ML estimates for possibly hypothetical materials:

[ML-HSE06] RbB4CN3 (space group P-62m), S incorporated on the C sublattice (remark: further charges may be stable): (0/−) charge transition level above the VBM = 2.38 eV
[ML-r2SCAN+rVV10] C12H8As8 (space group C2/m): hole effective mass mh* = 1.05 mₑ
[ML-r2SCAN] Dy2Y4Sn2BiSb5 (space group Pmmm) (remark: 4f levels left out): predicted band gap = 0.00 eV
[ML-r2SCAN] amorphous Mo57Al43 oxide (remark: a learned potential made the glass): static dielectric constant = 9.3